Machine-learning estimates for known or invented materials.

Q: What does ML-r2SCAN give for the (0 0 1) IrPt3Si4 surface (Pm, monoclinic)?
A: The surface energy is 1.7 J/m2.

Q: What does ML-r2SCAN give for a-Hf0.76Zr0.24O1.217N0.522 (remark: a learned potential made the glass)?
A: The static dielectric constant is 24.